Surrogate-model predictions (not first-principles results).

| Compound | Method | Remark | Result |
|---|---|---|---|
| La0.5Y0.5Al0.5Sc0.5O3/Ba0.5Pb0.5Hf0.25Ge0.75O3 on SrTiO3(001) | an ML model of a dielectric-dependent hybrid + spin-orbit coupling | this method failed a lab check | valence band discontinuity ΔEv (positive if higher in La0.5Y0.5Al0.5Sc0.5O3) -0.66 eV |
| interface of Ca0.5Sr0.5HfO3 with lanthanum gallate on a (001) KNb0.5Sb0.5O3 substrate | an ML model of a dielectric-dependent hybrid + spin-orbit coupling | this method failed a lab check | valence band discontinuity ΔEv (positive if higher in Sr0.5Ca0.5HfO3) -0.38 eV |
| BaTi0.5Ge0.5O3/RbSbO3 on SrTiO3(001) | an ML model of a dielectric-dependent hybrid + spin-orbit coupling | this method failed a lab check | valence band discontinuity ΔEv (positive if higher in BaTi0.5Ge0.5O3) 0.45 eV |
| interface of Pb0.5Ca0.5SnO3 with potassium tantalate on a (001) SrHf0.25Ti0.75O3 substrate | an ML model of a dielectric-dependent hybrid + spin-orbit coupling | this method failed a lab check | valence band discontinuity ΔEv (positive if higher in Ca0.5Pb0.5SnO3) 0.86 eV |